Estimated by a model fitted to DFT

Calculations on the NbB2(10-11) (P6/mmm)/BN(111)A (F-43m) interface with ML-estimated r2SCAN+rVV10 (remark: this method failed a lab check: work of separation) yield a work of interfacial separation of 2.63 J/m².